{"formula": "H-terminated diamond(111) covered by ZrGa", "xc": "ML-r²SCAN", "γ_int [J/m²]": 0.5}
{"formula": "MgFe3Cr8O16", "sg": "P-4m2, No. 115", "xc": "ML-r2SCAN+U", "me* [m₀]": 1.2}
{"formula": "CaBi3Ga4", "sg": "P4/mmm, No. 123", "xc": "ML-r²SCAN", "intraband plasma frequency [eV]": 5.0}
{"formula": "ScWMn", "sg": "Imma, No. 74", "xc": "ML-r²SCAN", "modulus of rigidity (G) [GPa]": 66}